According to ML-r2SCAN+rVV10, K₂S(110) covered by VIr₃(100) (remark: this method failed a lab check) has a work of separation W_sep of 1.39 J m⁻².
According to ML-r2SCAN+rVV10, I4/mcm Zr2Si(101) on Pm-3m Ba3SnO(100) (remark: this method failed a lab check) has a work of separation W_sep of 1.76 J m⁻².
According to ML-r2SCAN+rVV10, YOF(0001) covered by LaS(100) (remark: this method failed a lab check) has a work of separation W_sep of 0.46 J m⁻².
According to ML-r2SCAN+rVV10, Cu(111) covered by ZrSi₂(001), coincidence cell 4 (remark: this method failed a lab check) has a work of separation W_sep of 2.89 J m⁻².
At the ML-r2SCAN+rVV10 level, Mg(10-11) covered by Ir(110), coincidence cell 3 (remark: this method failed a lab check) shows a work of separation W_sep of 4.16 J m⁻².
At the ML-r2SCAN+rVV10 level, Ag₂F(01-11) covered by MgAu(111) (remark: this method failed a lab check) shows a work of separation W_sep of 1.89 J m⁻².
According to ML-r2SCAN+rVV10, MoO₃(100) covered by ZrRu(100) (remark: this method failed a lab check) has a work of separation W_sep of 3.79 J m⁻².
At the ML-r2SCAN+rVV10 level, Si₂CN₄(100) covered by Ta(110) (remark: this method failed a lab check) shows a work of separation W_sep of 2.52 J m⁻².
According to ML-r2SCAN+rVV10, MgSiAs₂(001) covered by BaSrTi₂O₆(110) [perovskite (100)] (remark: this method failed a lab check) has a work of separation W_sep of 1.17 J m⁻².
At the ML-r2SCAN+rVV10 level, SiC₂N₄(100) covered by NdSe₂(100) (remark: this method failed a lab check) shows a work of separation W_sep of 0.93 J m⁻².
According to ML-r2SCAN+rVV10, Pt₂Si(112) covered by ScAl₃(111) (remark: this method failed a lab check) has a work of separation W_sep of 3.32 J m⁻².
At the ML-r2SCAN+rVV10 level, I-42d AgGaSe2(101) on Fd-3m LaMg2(100) (remark: this method failed a lab check) shows a work of separation W_sep of 2.04 J m⁻².
At the ML-r2SCAN+rVV10 level, RbLuS₂(0001) covered by TiSi₂(111) (Fddd) (remark: this method failed a lab check) shows a work of separation W_sep of 0.35 J m⁻².
At the ML-r2SCAN+rVV10 level, Pnma Ca2SiO4(100) on R3m MoS2(0001) (remark: this method failed a lab check) shows a work of separation W_sep of 0.37 J m⁻².
According to ML-r2SCAN+rVV10, CuGaS₂(110) covered by BaZnF₄(110), coincidence cell 2 (remark: this method failed a lab check) has a work of separation W_sep of 0.85 J m⁻².
According to ML-r2SCAN+rVV10, Ta₂Se(001) covered by AlB₂(0001) (remark: this method failed a lab check) has a work of separation W_sep of 0.60 J m⁻².
At the ML-r2SCAN+rVV10 level, Cr₂AlC(0001) covered by SmSF(001), coincidence cell 3 (remark: this method failed a lab check) shows a work of separation W_sep of 2.57 J m⁻².
According to ML-r2SCAN+rVV10, AuSn₄(110) covered by Cu₂O(111) (remark: this method failed a lab check) has a work of separation W_sep of 1.32 J m⁻².
At the ML-r2SCAN+rVV10 level, LaP(100) covered by BaSb₂O₆(11-20), coincidence cell 2 (remark: this method failed a lab check) shows a work of separation W_sep of 1.54 J m⁻².
At the ML-r2SCAN+rVV10 level, GaAs(111)B covered by MgF₂(101), coincidence cell 2 (remark: this method failed a lab check) shows a work of separation W_sep of 0.44 J m⁻².
According to ML-r2SCAN+rVV10, Fm-3m Ag(111) on Pnma YF3(010) (remark: this method failed a lab check) has a work of separation W_sep of 0.40 J m⁻².
At the ML-r2SCAN+rVV10 level, P-6m2 InSe(0001) on P42/n Ag4SiO4(101) (remark: this method failed a lab check) shows a work of separation W_sep of 0.52 J m⁻².
At the ML-r2SCAN+rVV10 level, Pm-3m BaMoO3(100) on R-3m Sr3P2O8(01-12) (remark: this method failed a lab check) shows a work of separation W_sep of 1.15 J m⁻².
At the ML-r2SCAN+rVV10 level, AlF₃(0001) covered by BaCu₄S₃(010), coincidence cell 2 (remark: this method failed a lab check) shows a work of separation W_sep of 0.59 J m⁻².